# Approximate values from a learned model for real and hypothetical materials

When BiGaZrO5 (space group C2/c) is calculated with ML-r2SCAN + spin-orbit coupling, the r2SCAN gap with SOC is 2.2 eV.
When RbNbO(V2O7) (space group P2_1/c) is calculated with ML-r2SCAN + spin-orbit coupling, the r2SCAN gap with SOC is 2.8 eV.
When C7H5OClS (space group P21) is calculated with ML-r2SCAN + spin-orbit coupling, the r2SCAN gap with SOC is 2.9 eV.
We ran ML-r2SCAN + spin-orbit coupling on As4Se5 (space group P2_1) and found that its r2SCAN gap with SOC is 1.4 eV.
We ran ML-r2SCAN + spin-orbit coupling on Ag2PbSe2 (space group P-3m1) and found that its r2SCAN gap with SOC is 0.5 eV.
When K2LiScF6 (space group Fm-3m) is calculated with ML-r2SCAN + spin-orbit coupling, the r2SCAN gap with SOC is 7.8 eV.
We ran ML-r2SCAN + spin-orbit coupling on zirconium pyroarsenate (ZrAs2O7) (space group P2_1/c) and found that its r2SCAN gap with SOC is 4.9 eV.
We ran ML-r2SCAN + spin-orbit coupling on YBe3P3 (space group R-3) and found that its r2SCAN gap with SOC is 0.5 eV.
When TlRhI6 (space group C2) is calculated with ML-r2SCAN + spin-orbit coupling, the r2SCAN gap with SOC is 0.7 eV.
We ran ML-r2SCAN + spin-orbit coupling on SnH26C36S2N4 (space group P1) and found that its r2SCAN gap with SOC is 2.0 eV.
When Rb3Mg2Be7As7 (space group P4_3) is calculated with ML-r2SCAN + spin-orbit coupling, the r2SCAN gap with SOC is 1.4 eV.
We ran ML-r2SCAN + spin-orbit coupling on Rb3Cr3Ge3SO9 (space group P21/m) and found that its r2SCAN gap with SOC is 1.5 eV.
When IrSbS4 (space group C2/m) is calculated with ML-r2SCAN + spin-orbit coupling, the r2SCAN gap with SOC is 1.1 eV.
When ordered K0.5Na0.5GaH4 (space group R-3) is calculated with ML-r2SCAN + spin-orbit coupling, the r2SCAN gap with SOC is 5.6 eV.
When GeAsS (space group Pnna) is calculated with ML-r2SCAN + spin-orbit coupling, the r2SCAN gap with SOC is 2.1 eV.
When NpLiSe (space group P2_1/c) is calculated with ML-r2SCAN + spin-orbit coupling, the r2SCAN gap with SOC is 0.4 eV.
We ran ML-r2SCAN + spin-orbit coupling on Cs2SrCd2S4 (space group Pmm2) and found that its r2SCAN gap with SOC is 2.2 eV.
We ran ML-r2SCAN + spin-orbit coupling on CeO(SO4) (space group C2/c) and found that its r2SCAN gap with SOC is 1.6 eV.
We ran ML-r2SCAN + spin-orbit coupling on AgPb2Cl5 (space group C2/c) and found that its r2SCAN gap with SOC is 2.2 eV.
When InPaSi2O8 (space group Cmcm) is calculated with ML-r2SCAN + spin-orbit coupling, the r2SCAN gap with SOC is 3.0 eV.
We ran ML-r2SCAN + spin-orbit coupling on Na9Ho8F33 (space group P1) (remark: 4f levels left out) and found that its r2SCAN gap with SOC is 7.5 eV.
We ran ML-r2SCAN + spin-orbit coupling on Na2K2MgBi2 (space group R-3m) and found that its r2SCAN gap with SOC is 0.2 eV.
We ran ML-r2SCAN + spin-orbit coupling on PdOCl2 (space group C2/m) and found that its r2SCAN gap with SOC is 0.9 eV.
When Gd3Y2Ti5Cl5O15 (space group C2/m) is calculated with ML-r2SCAN + spin-orbit coupling, the r2SCAN gap with SOC is 2.6 eV.